1L-MoSe2/VSe2 interface
functional: ML-r2SCAN+rVV10 with HSE06 band edges
remark: this method failed a lab check
electron barrier: 1.28 eV

amorphous ZrO2–Co3Au interface
functional: ML-r2SCAN
remark: a learned potential made the glass
unrelaxed work of separation: 1.06 J/m²

melt-quenched amorphous Ga–Si–Sb–Te–S (13 at.% Ga, 10 at.% Si, 6 at.% Sb, 45 at.% Te and 26 at.% S)
functional: an ML model of a learned potential
density: 4.42 g/cm³

InGaP2(001) covered by TaCr2
functional: ML-r2SCAN
interface energy: 0.49 J/m²

HfZrAl2 (space group Fdd2), (133) surface plane
functional: ML-PBEsol
work function: 4.05 eV

amorphous SiO2–HfO2 dielectric stack incorporating a layer of Ba–Gd–O with cation fractions of 50% Ba and 50% Gd
functional: ML-r2SCAN
remark: a learned potential made the glass; this method failed a lab check; the HfO2 is largely crystalline
threshold shift: -0.970 V

La(111) on Sr-terminated orthorhombic perovskite-type SrSnO3(010)
functional: ML-r2SCAN+rVV10
remark: this method failed a lab check
work of separation: 1.57 J/m²

YFeAu (space group P-6m2)
functional: ML-r2SCAN
bulk modulus: 94 GPa

NaI(110) on HfSe2(0001)
functional: ML-r2SCAN+rVV10 with HSE06 band edges
valence offset (film less substrate): -0.29 eV

Ti (space group P63/mmc), dilute Sn impurity
functional: ML-r2SCAN
heat of solution from its element: -1.10 eV

Cs2SiTe2As3 (space group I-42m)
functional: ML-r2SCAN
formation energy: -0.50 eV/atom

amorphous Fe83Ti6Si7P4
functional: ML-r2SCAN
remark: a learned potential made the glass
formation energy: -0.02 eV/atom